Estimated by a model fitted to DFT

[estimated r2SCAN+rVV10] I41md NbP(103) on Pm-3n V3Si(110): work of separation = 4.24 J/m²
[estimated r2SCAN+rVV10] Mo3B2(100) (P4/mbm) on top of cadmium telluride (110) (F-43m) (remark: this method failed a lab check: work of separation): work of separation = 1.68 J/m²
[estimated r2SCAN+rVV10] AuZn(100) (Pm-3m) on top of tantalum hemicarbide (01-11) (P-3m1): work of separation = 3.09 J/m²
[estimated r2SCAN+rVV10] Hf5Al3N(10-10) (P63/mcm) on top of strontium cyanamide (01-12) (R-3m) (remark: this method failed a lab check: work of separation): work of separation = 0.91 J/m²
[estimated r2SCAN+rVV10] SrAg5(11-21) (P6/mmm) on top of BiGaO3(010) (Pcca) (remark: this method failed a lab check: work of separation): work of separation = 1.13 J/m²
[estimated r2SCAN+rVV10] yttrium disilicide (103) (I41/amd) on top of CoPt(101) (P4/mmm): work of separation = 3.27 J/m²
[estimated r2SCAN+rVV10] BaPdS2(010) (Cmcm) on top of InGaO3(0001) (P63/mmc): work of separation = 0.79 J/m²
[estimated r2SCAN+rVV10] iridium(111) (Fm-3m) on top of Ta4AlC3(0001) (P63/mmc): work of separation = 6.25 J/m²